Within ML-r2SCAN+rVV10, non-crystalline WO₃-Al₂O₃-Ta₂O₅-CaO (21.1 mol% CaO, 17.1 mol% Al₂O₃ and 14.5 mol% Ta₂O₅, balance WO₃) (remark: a learned potential made the glass) is found to have an E of 58 GPa. Within ML-DFT-r2SCAN, the (101) LiPdGeO₄ surface [Imma, no. 74] (from the bulk band edges) is found to have an ionisation energy of 4.86 eV. Within ML-r2SCAN+rVV10, monolayer PdSe2 on NiSi2(110) is found to have an unrelaxed work of separation W_sep of 1.46 J m⁻². non-crystalline Ta₂O₅-Al₂O₃-Nb₂O₅ (40 mol% Al₂O₃ and 8 mol% Nb₂O₅, balance Ta₂O₅) was studied in ML-DFT-r2SCAN (remark: a learned potential made the glass), where its total dielectric constant (electronic + ionic) equals 13.5. Within ML-r2SCAN+rVV10, rhombohedral CaSnF₆(011̄2)/rhombohedral Ba₃As₂O₈(0001) (remark: this method failed a lab check) is found to have a work of separation W_sep of 0.25 J m⁻². Within ML-r2SCAN+rVV10, non-crystalline Si₀.₈Al₀.₂O₀.₈₉N₀.₆₇ (remark: a learned potential made the glass) is found to have an energy of formation from the elements of -2.09 eV/atom. BaGeSi₃O₉ [P6̄c2, no. 188] was studied in ML-r2SCAN+rVV10, where its effective hole mass equals 2.43 m₀. LiUVO₆ [P2₁/c, no. 14] was studied in ML-DFT-r2SCAN, where its lattice contribution to the thermal conductivity at room temperature (directional average, single isotope per element, r2SCAN + BTE) equals 1.90 W/m-K. Within ML-DFT-r2SCAN, a Mg₅Ga₂/Si(110) Schottky contact is found to have a specific interfacial energy of 0.74 J m⁻². orthorhombic ZnGeN₂(100)/rhombohedral TeO₃(011̄2) was studied in ML-r2SCAN+rVV10 with HSE06 band edges, where its ΔE_v (film relative to the substrate) equals 1.66 eV. PbSn2 [Cmcm] was studied in ML-DFT-r2SCAN, where its K_0 equals 45.6 GPa. Ti4C3 [P42/nmc] was studied in ML-DFT-r2SCAN, where its electron-phonon resistivity at 300 K equals 34.7 micro-ohm cm. Within ML-r2SCAN+rVV10, a neutral Te vacancy in AgLa3Te5 [P3m1] (Te-rich) is found to have a formation energy of 2.42 eV. Within ML-DFT-r2SCAN, a-Al₂O₃ covered by Re₃Hf (remark: a learned potential made the glass) is found to have an unrelaxed work of separation of 3.04 J m⁻². Within ML-r2SCAN+rVV10, Zn2CdTe2Se [Cmc21] (at 300 K) is found to have a lattice thermal conductivity without isotope scattering of 5.4 W/m-K. Mg(0001) in contact with La₂SiO₅(1̄01) was studied in ML-r2SCAN+rVV10 with HSE06 band edges, where its n-type Schottky barrier equals 1.76 eV. Within ML-RPBE, the (102) CoAuGa₂ surface [P4/mmm, no. 123] is found to have a *OH adsorption energy ΔE from RPBE of 0.21 eV. Within ML-DFT-r2SCAN, the (112) surface of Cs2Ag2GeO4 [Ibam] is found to have an ionisation energy of 4.07 eV. Within ML-r2SCAN+rVV10, orthorhombic Ca₂SiO₄(100)/rhombohedral TlSbTe₂(0001) (remark: this method failed a lab check) is found to have a work of separation W_sep of 0.58 J m⁻². the (111̄) C₁₀H₁₆BrN₃ surface [Cc, no. 9] (from the bulk band edges) was studied in ML-DFT-HSE06, where its ionisation energy equals 6.10 eV. Within ML-DFT-r2SCAN, EuLu₂GaSi₄ [P2, no. 3] is found to have a formation enthalpy of -0.67 eV/atom. Within ML-DFT-PBEsol, FCo₄NiSn₂ [P6̄2m, no. 189] is found to have a modulus of rigidity of 46.2 GPa. Within ML-r2SCAN+rVV10, Al₃Sc(111) in contact with B-terminated W₂B(001) (remark: this method failed a lab check) is found to have a work of separation W_sep of 3.27 J m⁻². a-HfSiO₄ covered by NbTi was studied in ML-DFT-r2SCAN (remark: a learned potential made the glass), where its unrelaxed work of separation equals 2.79 J m⁻².